Surrogate-model predictions

Formula & Symmetry & Case & Method & Remark & Charge-state transition level (2+/+) referenced to the VBM [eV] \\
\hline
indium gallium zinc oxide (InGaZnO₄) & P2/m, No. 10 & (As_In + Ca_Ga) complex, ordered alloy phase & ML-estimated HSE06 & shallow levels aren't counted & 0.08 \\